YCu$_{3}$Zn$_{2}$ (#12) by ML-r2SCAN -> rms Fermi velocity 5.43 ×10⁵ m/s